A fitted model's guesses for materials that may not exist:

Formula	Symmetry	System	Theory	Work function [eV]
yttrium silicide (Y4Si7)	C2221	(012) slab	ML-r2SCAN meta-GGA	3.95